Provenance: each value below was estimated by a machine-learned model emulating the named method, and none was calculated or measured. Some random noise has been added.

In this work, the cumulative binding energy for the dopant-decorated vacancy S2MgV in Si (remark: all defects neutral) at the ML-predicted HSE06 level is 7.8 eV.
Q: What is the ML-predicted HSE06 interstitial binding energy (relative to the existing neutral cluster and a distant neutral interstitial, positive if bound) for Ge (Fd-3m) containing the Hf interstitial attached to the vacancy-centred BeV cluster? A: about 3.63 eV.
If you need the complex binding energy (sum of the two neutral formation energies minus that of the neutral pair) for the nearest-neighbour pair of La on the Si sublattice and the Pd_Si substitutional defect in SiGe, ordered as zinc blende (the real alloy is random), ML-predicted HSE06 gives 1.4 eV.
For a single W atom replacing N with interstitial Ti as its nearest neighbour in orthorhombic Si2N2O, the ML-predicted HSE06 defect-pair binding energy (all species neutral, positive for attraction) is 3.93 eV.
For reference, the ML-predicted r2SCAN interfacial work of separation for the Mo(110)/Ga2O3(100) (β-gallia structure) junction incorporating B at 0.40 monolayer coverage (remark: not checked against measurements) is about 0.90 J/m2.
We consider the nearest-neighbour pair of Be occupying one Ga site and O at an interstitial site in InGaAs2 (P-4m2), for which the ML-predicted HSE06 neutral-pair binding energy (positive when the pair is more stable than its separate neutral parts) is 1.19 eV.
